A fitted model's guesses for materials that may not exist (not calculations).

We ran ML-r2SCAN+rVV10 on I4/mmm Pt2Si (112) on R-3m RbLaO2 (0001) (remark: this method failed a lab check) and found that its ideal work of separation (W_sep) is 0.5 J m-2.